Machine-learning estimates, not calculations

Bi2O2Te(101) (I4/mmm)/BaZnOS(110) (Cmcm) interface
functional: ML-r2SCAN+rVV10
work of separation: 0.97 J/m²

YH2(110) (Fm-3m)/NaNO3(10-11) (R-3c) interface
functional: ML-r2SCAN+rVV10
remark: this method failed a lab check: work of separation
work of separation: 1.24 J/m²

MgCN2(11-20) (R-3m)/BP(110) (F-43m) interface
functional: ML-r2SCAN+rVV10
work of separation: 0.66 J/m²

CoPt(001) (P4/mmm)/Cd2GeAs4(001) (Pnma) interface
functional: ML-r2SCAN+rVV10
remark: this method failed a lab check: work of separation
work of separation: 2.27 J/m²

V(110) on MoSi2(110) (molybdenum disilicide structure)
functional: ML-r2SCAN+rVV10
remark: this method has passed no lab check, and failed one on pairs that react
work of separation: 4.9 J/m²

ScNi2(100) (Fd-3m)/Co2MnGa(111) (Fm-3m) interface
functional: ML-r2SCAN+rVV10
work of separation: 4.43 J/m²

Pnma Sb2Se3(101) on Pnma CsPbBr3(010)
functional: ML-r2SCAN+rVV10
work of separation: 0.24 J/m²

R-3m RbLaS2(10-11) on R-3c AlF3(11-20)
functional: ML-r2SCAN+rVV10
work of separation: 0.93 J/m²